Task: estimate the ML-DFT-r2SCAN result for LaMgCuZn (F-43m).
Answer: plasma frequency 4.24 eV

Q: What does ML-DFT-r2SCAN give for monoclinic Sc₄CN (P2/m)?
A: The plasma frequency is 2.60 eV.

Q: What does ML-DFT-r2SCAN give for monoclinic Ni₇In₆Ge₂ (P2/c)?
A: The plasma frequency is 4.41 eV.

Q: What does ML-DFT-r2SCAN give for tetragonal Ti₁₁V₂Cr₆Sn₁₈ (I4/mmm)?
A: The plasma frequency is 2.07 eV.

Q: What does ML-DFT-r2SCAN give for orthorhombic Zr₃PdPt₂MgGa₂ (Amm2)?
A: The plasma frequency is 3.38 eV.

Q: What does ML-DFT-r2SCAN give for monoclinic Zr₆WSi (P2₁)?
A: The plasma frequency is 2.01 eV.

Q: What does ML-DFT-r2SCAN give for orthorhombic Ba₃In₂Ge₃ (Cmcm)?
A: The plasma frequency is 1.24 eV.

Q: What does ML-DFT-r2SCAN give for monoclinic La₈Co₂Ag₃ (C2/m)?
A: The plasma frequency is 2.04 eV.

Task: estimate the ML-DFT-r2SCAN result for tetragonal Hf₂NiCu (P4mm).
Answer: plasma frequency 4.02 eV

Q: What does ML-DFT-r2SCAN give for Zr18CdFe4Pd2Ru15 (Immm)?
A: The plasma frequency is 2.96 eV.

Task: estimate the ML-DFT-r2SCAN result for tetragonal Mn₄CrCu₆C₂N₇ (P4/mmm).
Answer: plasma frequency 2.43 eV

Q: What does ML-DFT-r2SCAN give for monoclinic Pt₈CuGa₂ (C2/m)?
A: The plasma frequency is 3.51 eV.

Task: estimate the ML-DFT-r2SCAN result for Te3Mo2Pd (P4/mmm).
Answer: plasma frequency 2.53 eV

Q: What does ML-DFT-r2SCAN give for monoclinic Pd₆Si₅ (P2₁/m)?
A: The plasma frequency is 3.55 eV.

Task: estimate the ML-DFT-r2SCAN result for monoclinic TiIrSb (C2/m).
Answer: plasma frequency 1.83 eV

Task: estimate the ML-r2SCAN+rVV10 result for monoclinic CoAuTe₄ (C2/m).
Answer: plasma frequency 3.87 eV

Task: estimate the ML-DFT-r2SCAN result for tetragonal ScNbAl₂ (P4/mmm).
Answer: plasma frequency 4.58 eV

Task: estimate the ML-DFT-r2SCAN result for YMg4Cu (Pmma).
Answer: plasma frequency 3.84 eV

Task: estimate the ML-r2SCAN+rVV10 result for orthorhombic CuAu₃Te₄ (Cmce).
Answer: plasma frequency 3.54 eV

Q: What does ML-DFT-r2SCAN give for orthorhombic La₂IrCu₃ (Pmmn)?
A: The plasma frequency is 3.22 eV.

Q: What does ML-DFT-r2SCAN give for trigonal IrZnSb₂ (P-3m1)?
A: The plasma frequency is 5.37 eV.

Task: estimate the ML-r2SCAN+rVV10 result for rhombohedral Cu₄NiTe₅ (R-3).
Answer: plasma frequency 3.61 eV

Task: estimate the ML-DFT-r2SCAN result for orthorhombic AuZn₄Al (Immm).
Answer: plasma frequency 7.26 eV

Task: estimate the ML-DFT-r2SCAN result for tetragonal SrCeNb₄CoC₆ (P4/nmm).
Answer: plasma frequency 2.40 eV